Every entry in this file is a machine-learned estimate of what the listed functional would return, not a calculated or measured result. Some random noise has been added.

If you need the segregation energy per dopant atom for C49-TiSi2 on SiGe(001) with an interstitial vanadium atom at the interface (remark: an idealized interface), surrogate r2SCAN gives -2.1 eV.
For one Hf atom in an interstitial position at the interface that SiGe(001) forms with amorphous Al0.9Mg0.1O1.45 (remark: an idealized interface; a learned potential made the glass), we find the surrogate r2SCAN segregation energy (final minus initial energy as the dopant leaves the semiconductor interior for the best interface site) to be -3.2 eV.
At the surrogate r2SCAN level, the interface segregation energy (lowest-energy interface site minus semiconductor bulk site) for an interface between amorphous Si0.9Ge0.1O2 and Si(001) containing the Pd interstitial (remark: an idealized interface; a learned potential made the glass) is about -1.0 eV.
For the segregation energy per dopant atom for Se occupying one Si site placed at the PdGe (MnP type)-on-Si(111) interface (remark: an idealized interface), the surrogate r2SCAN value is -1.2 eV.
According to surrogate r2SCAN, the dopant segregation energy (positive if the dopant prefers the semiconductor interior to every interface site) for an interface between amorphous Y0.8Al0.2O1.5 and Si(001) containing the Sc_i defect (remark: an idealized interface; a learned potential made the glass) equals about -3.5 eV.
